formula; symmetry; theory; spectral reflectance R(λ) at 450 nm [%]
Ag9F39NaRb15Zn2; P-3m1, no. 164; ML-r2SCAN meta-GGA; 5.0
Au7Cu3; Im-3m, no. 229; ML-r2SCAN meta-GGA; 49.0
AsTeTh; P4/nmm, no. 129; ML-r2SCAN+rVV10; 38.6
Ge5Sc3Ti10Y2; R-3m, no. 166; ML-r2SCAN meta-GGA; 47.4
Po2PtSe3; P4_2/mmc, no. 131; ML-r2SCAN meta-GGA; 58.4
P3Ru6Sm2; Immm, no. 71; ML-r2SCAN meta-GGA; 51.3
Ag4LaMg2; I4/mmm, no. 139; ML-r2SCAN meta-GGA; 60.0
CoAu2Te5; C2/m; ML-r2SCAN meta-GGA; 56.7